Machine-learned estimates follow: all values approximate what the named method would give, and none is a calculation or measurement. Some random noise has been added.

Q: What is the ML-DFT-r2SCAN segregation energy (best interface site versus semiconductor bulk, negative values favour pile-up) for a single Zn interstitial at the interface of alpha-FeSi₂ on germanium(001) (remark: an idealized interface)? A: -2.5 eV.
The ML-DFT-r2SCAN functional places the energy of segregation (dopant at the optimal interface site minus dopant in the semiconductor) for the amorphous Zn₀.₇Zr₀.₃O₁.₃/silicon(001) heterointerface hosting interstitial C (remark: an idealized interface; a learned potential made the glass) at about -0.12 eV.
Entry for Zn substituting for Si at the interface that silicon(111) forms with Nb₆C₅ (remark: an idealized interface): ML-DFT-r2SCAN interfacial segregation energy = -1.9 eV.
Evaluating the minimum segregation energy (interface minus semiconductor interior, at the most favourable site) for substitutional Sn on the Ge site placed at the strontium monosilicide (relaxed from COD 1538529)-on-germanium(001) interface (remark: an idealized interface) with ML-DFT-r2SCAN gives about -0.5 eV.
Within ML-DFT-r2SCAN, the segregation energy (minimum dopant energy over interface sites minus its energy within the semiconductor) for a single C atom replacing Si at the interface between sodium and silicon(110) (remark: an idealized interface) comes to -0.7 eV.
